Predictions of a model fitted to DFT (not calculations).

formula  space group  method  ε″ (interband, 1 eV)
InCrSe2  R3m  ML-r2SCAN meta-GGA  6.2
La4Al8NiAgPt6  Pmmm  ML-r2SCAN meta-GGA  30.4
Ca2MgP3Ir2Rh2  P-62m  ML-r2SCAN meta-GGA  25.6
ScAs3Pd3F  Pmm2  ML-r2SCAN+rVV10  24.8
Sc4VCu3Ni2Au  Pmmm  ML-r2SCAN meta-GGA  33.9
Zr3Zn2In  P4/mmm  ML-r2SCAN meta-GGA  31.6
Ca2SrAg9  R-3m  ML-r2SCAN meta-GGA  35.0
Ca4Y6Ga5Co15  R-3m  ML-r2SCAN meta-GGA  37.2
MnCu3Al4  R-3m  ML-r2SCAN meta-GGA  33.5
La4Ni3  Cmmm  ML-r2SCAN meta-GGA  37.4
In2Si7Pt2W7  P4/n  ML-r2SCAN meta-GGA  28.4
MoPt6Zn  P4/mmm  ML-r2SCAN meta-GGA  56.1
Sr3Al2  R-3  ML-r2SCAN meta-GGA  27.2
MgVNi2  P4/mmm  ML-r2SCAN meta-GGA  38.4
Sc6AgTe2  P-62m  ML-r2SCAN meta-GGA  27.1
SiGdB12  P4/mmm  ML-r2SCAN meta-GGA  10.8
ZnPt5Cu2  I4/mmm  ML-r2SCAN meta-GGA  60
Ru2Ga13  Cmmm  ML-r2SCAN meta-GGA  32.2
PdCu2Ag8  Imm2  ML-r2SCAN meta-GGA  8.7
Ba2PtAg3In4  P-4m2  ML-r2SCAN meta-GGA  33.9
AgZn  Cmmm  ML-r2SCAN meta-GGA  6.8
Ba6Sr14Zr6Co6Pb3  I4/mmm  ML-r2SCAN meta-GGA  22.7
Sc10Ni7P3  P63/mcm  ML-r2SCAN meta-GGA  35.5
Sc4MgMnGa2  R-3m  ML-r2SCAN meta-GGA  23.5
Sc3CaN  Pm-3m  ML-r2SCAN meta-GGA  20.0
WFeBi2  P4/nmm  ML-r2SCAN meta-GGA  30.2
Ta3ZnFe4Ru6  C2  ML-r2SCAN meta-GGA  36.6
AlMn3Co4  Pm-3m  ML-r2SCAN meta-GGA  24.1
Mn5Ir4Zn  P4/mmm  ML-r2SCAN meta-GGA  36.0
TaAuSn2  P4/mmm  ML-r2SCAN meta-GGA  32.2
Gd10Mn5Cu3Sn6  Immm  ML-r2SCAN meta-GGA  23.9
Au4PoF2  Fdd2  ML-r2SCAN meta-GGA  10.2